crystal & space group & method & effective mass of electrons [m₀] \\
\hline
Ba3Ga2O8Ti & P-3m1, #164 & ML-DFT-r2SCAN & 3.7 \\
RbV2O4(IO3)3 & Ima2 & ML-DFT-r2SCAN & 4.1 \\
NdGaGe2O7 & P21/c & ML-DFT-r2SCAN & 0.39 \\
Ba2Cs2O4Sr & R-3m, #166 & ML-r2SCAN+rVV10 & 0.57 \\
C18H10Cl2O2 & P-1, #2 & ML-r2SCAN+rVV10 & 5.1 \\
Al4NiO7 & Cmcm, #63 & ML-r2SCAN+U & 10.8 \\
BaO8Sr2V2 & R-3m, #166 & ML-DFT-r2SCAN & 2.69 \\
gadolinium metaborate (GdB3O6) & R3, #146 & ML-HSE06 with spin-orbit coupling where it matters, over all directions & 24.4 \\